A fitted model's guesses (not simulated directly)

- Bi (0001)/cubic BN (110): ML-r2SCAN+rVV10 with HSE06 band edges (remark: this method failed a lab check) n-type SBH 2.0 eV
- NiSi2 (110)/ferroelectric orthorhombic ZrO2 (100): ML-r2SCAN+rVV10 with HSE06 band edges (remark: this method failed a lab check) n-type SBH 1.2 eV
- tetragonal YSi2 (001)/InF3 (01-12): ML-r2SCAN+rVV10 with HSE06 band edges (remark: this method failed a lab check) n-type SBH 0.5 eV
- FePt (100)/ScNiSb (110): ML-r2SCAN+rVV10 with HSE06 band edges (remark: this method failed a lab check) n-type SBH 0.3 eV
- Pb (110)/BaAl2O4 (0001): ML-r2SCAN+rVV10 with HSE06 band edges (remark: this method failed a lab check) n-type SBH 1.7 eV
- CoPt (100)/tetragonal BaTiO3 (100): ML-r2SCAN+rVV10 with HSE06 band edges (remark: this method failed a lab check) n-type SBH 0.3 eV
- CrSb (10-10)/cubic GeTe (110): ML-r2SCAN+rVV10 with HSE06 band edges (remark: this method failed a lab check) n-type SBH 0.4 eV
- Fddd TiGe2(010) on Pnma MoO3(100): ML-r2SCAN+rVV10 with HSE06 band edges (remark: this method failed a lab check) n-type SBH 0.3 eV